Surrogate-model predictions

According to ML-predicted r2SCAN, Mg migration by the interstitial mechanism in SiC (P63mc) (4H, charge +2) has a migration barrier of 2.41 eV.
According to ML-HSE06, interstitial K beside substitutional La on the Hf sublattice in Hf0.5Zr0.5O2 in hafnia's polar orthorhombic form, with Hf and Zr in alternate (001) planes (remark: shallow levels aren't counted) has a ε(+1/0) above the valence band maximum of 0.6 eV.
At the ML-predicted HSE06 level, a Ta atom occupying a Mo site beside K replacing a Mo atom in bulk 2H-MoS2 shows a neutral binding energy of 0.75 eV.
At the surrogate HSE06 level, a complex of the C_i defect and B substituting for Si at nearest-neighbour separation in quartz (SiO2) (P3221) shows a fixed-charge binding energy (q = 0) of 2.82 eV.
According to surrogate HSE06, Sr on Ti's site next to Zr on Ti's site in anatase TiO2 (I41/amd) has an energy lowering upon pairing, Sr_Ti(0) + Zr_Ti(0) → Sr_Ti–Zr_Ti(0) of -0.03 eV.
At the surrogate HSE06 level, the Sr-on-Al substitution directly beside Mn occupying one Al site in wurtzite AlN (P63mc) shows a pair binding energy at total charge +1 of 0.99 eV.
According to estimated HSE06, the nearest-neighbour configuration of Ba occupying one Al site and a single Cl interstitial in theta-Al2O3 (C2/m) (remark: shallow levels aren't counted) has a transition level for +2/+1 relative to the VBM of 0.62 eV.
According to ML-HSE06, a nearest-neighbor pair of S at an O site and Cd on the Hf site in polar orthorhombic HfO2 (remark: shallow levels aren't counted) has a transition level above valence band (+4/+2) of 1.51 eV.